compound  space group  functional  high-frequency dielectric constant
orthorhombic Mg4Se3O  Pmm2  ML-r²SCAN and r²SCAN+rVV10  4.2
orthorhombic Na2Ga2SnS6  Fdd2  ML-r2SCAN  4.3
hexagonal ErH3  P63cm  ML-HSE06  6.9
monoclinic C14H10Cl3NO4  C2  ML-r2SCAN  2.8